melt-quenched amorphous Sb-As-Se-Ge (25 at.% As, 24 at.% Se and 21 at.% Ge, balance Sb)
functional: ML-r2SCAN with HSE06's shift
remark: a learned potential made the glass; this method failed a lab check
predicted Tauc band gap: 0.5 eV

melt-quenched amorphous bismuth lead oxide (Bi₀.₈₉Pb₀.₁₁O₁.₄₄₅)
functional: ML-r2SCAN with HSE06's shift
remark: a learned potential made the glass; this method failed a lab check
predicted Tauc band gap: 2.9 eV

amorphous Sb15Se68S17
functional: ML-r2SCAN with HSE06's shift
remark: a learned potential made the glass; this method failed a lab check
predicted Tauc band gap: 1.4 eV

amorphous Te59Ba41 oxide
functional: ML-r2SCAN with HSE06's shift
remark: a learned potential made the glass; this method failed a lab check
predicted Tauc band gap: 3.8 eV

melt-quenched amorphous tantalum hafnium niobium lanthanum oxide (Hf/(Ta+Hf+Nb+La) = 0.3, Nb/(Ta+Hf+Nb+La) = 0.14, La/(Ta+Hf+Nb+La) = 0.12)
functional: ML-r2SCAN with HSE06's shift
remark: a learned potential made the glass; this method failed a lab check
predicted Tauc band gap: 4.6 eV

melt-quenched amorphous bismuth titanium tantalum oxide (Ti/(Bi+Ti+Ta) = 0.35, Ta/(Bi+Ti+Ta) = 0.12)
functional: ML-r2SCAN with HSE06's shift
remark: a learned potential made the glass; this method failed a lab check
predicted Tauc band gap: 3.7 eV

melt-quenched amorphous SiWBaON (30.4 at.% Si, 4.2 at.% W, 3.4 at.% Ba, 32.9 at.% O and 29.2 at.% N)
functional: ML-r2SCAN with HSE06's shift
remark: a learned potential made the glass; this method failed a lab check
predicted Tauc band gap: 3.8 eV

melt-quenched amorphous S-Ge-Ag (34 at.% Ge and 12 at.% Ag, balance S)
functional: ML-r2SCAN with HSE06's shift
remark: a learned potential made the glass; this method failed a lab check
predicted Tauc band gap: 1.6 eV